Estimates, from a fitted model

Columns: ML-estimated Poisson's ratio; ML-estimated Debye temperature [K]
BaH4SO6 = 0.34, 292
Al0.8Co6.27Ru0.05W0.88 = 0.29, 458
As3Fe5 (Cmmm, no. 65) = 0.31, 315
ZrAg3 = 0.35, 253
Sn2W = 0.26, 297